Approximate values from a learned model for possibly hypothetical materials:

At the ML-HSE level, the (010) surface of monoclinic ZrBiO₄ [C2/m, monoclinic] (from the bulk band edges) shows an ionization energy of 6.1 eV.
According to ML-HSE, the (001) surface of ZnCN2 [I-42d] (from the bulk band edges) has an ionization energy of 7.3 eV.
At the ML-HSE level, the (001) surface of monoclinic Dy(H₂PO₂)₃ [C2/m, monoclinic] (from the bulk band edges) (remark: 4f levels left out) shows an ionization energy of 7.7 eV.
At the ML-HSE level, the (202̄1) surface of hexagonal NaTaS₂ [P6₃/mmc, hexagonal] (from the bulk band edges) shows an ionization energy of 3.7 eV.
At the ML-HSE level, the (110) surface of AsF5 [C2/c] (from the bulk band edges) shows an ionization energy of 11.9 eV.
At the ML-r²SCAN level, the (100) surface of triclinic CsSrSi₂NH₆F₂₂ [P1, triclinic] (from the bulk band edges) shows an ionization energy of 9.7 eV.
According to ML-r²SCAN, the (101̄) surface of double perovskite Y₂NiMnO₆ (from the bulk band edges) has an ionization energy of 5.9 eV.
According to ML-r²SCAN+U, the (31-1) surface of CsW(PO4)2 [C2/m] (from the bulk band edges) has an ionization energy of 6.4 eV.
According to ML-r²SCAN, the (110) surface of orthorhombic Ba₆TaAl₃O₁₆ [Cmm2, orthorhombic] (from the bulk band edges) has an ionization energy of 4.4 eV.
At the ML-HSE level, the (101̄2) surface of trigonal SrZn₂Sb₂ [P3̄m1, trigonal] (from the bulk band edges) shows an ionization energy of 3.9 eV.
According to ML-r²SCAN+rVV10, the (010) surface of monoclinic Rb₂Ge₂Se₅ [C2/c, monoclinic] (from the bulk band edges) has an ionization energy of 5.0 eV.
According to ML-HSE, the (100) surface of cubic Ba₂CoGeTe₃O₁₂ [Fm3̄m, cubic] (from the bulk band edges) has an ionization energy of 5.3 eV.
At the ML-HSE level, the (101̄) surface of monoclinic K₂Na₂ThO₄ [C2/m, monoclinic] (from the bulk band edges) shows an ionization energy of 3.9 eV.
According to ML-HSE, the (010) surface of monoclinic Ba₂SmMgN₃ [Pc, monoclinic] (from the bulk band edges) (remark: 4f levels left out) has an ionization energy of 2.6 eV.
According to ML-HSE, the (121) surface of triclinic C₁₀H₁₂Br₁₀Se₈ [P1̄, triclinic] (from the bulk band edges) has an ionization energy of 6.0 eV.
According to ML-r²SCAN, the (11-20) surface of Li6SnF12 [R-3] (from the bulk band edges) has an ionization energy of 9.1 eV.
According to ML-HSE, the (011̄5) surface of rhombohedral Mg₇Mn₃V₃O₁₃ [R3, rhombohedral] (from the bulk band edges) has an ionization energy of 3.4 eV.
According to ML-r²SCAN, the (010) surface of orthorhombic SrCe₂O₅ [Pnma, orthorhombic] (from the bulk band edges) has an ionization energy of 5.0 eV.
According to ML-HSE, the (100) surface of monoclinic Eu₂O₃ (from the bulk band edges) has an ionization energy of 5.8 eV.
At the ML-r²SCAN level, the (0001) surface of K2TiW3O12 [R-3m] (from the bulk band edges) shows an ionization energy of 6.2 eV.
According to ML-r²SCAN, the (101) surface of tetragonal EuLa₂FeSe₅ [I4/mcm, tetragonal] (from the bulk band edges) has an ionization energy of 4.5 eV.
According to ML-HSE, the (001) surface of triclinic Ga₇BO₁₂ [P1̄, triclinic] (from the bulk band edges) has an ionization energy of 8.8 eV.
At the ML-HSE level, the (010) surface of monoclinic Gd₇YZn₇CdO₂₀ [Pm, monoclinic] (from the bulk band edges) shows an ionization energy of 5.9 eV.
At the ML-HSE level, the (110) surface of Sc2Te2Se [Imm2] (from the bulk band edges) shows an ionization energy of 5.4 eV.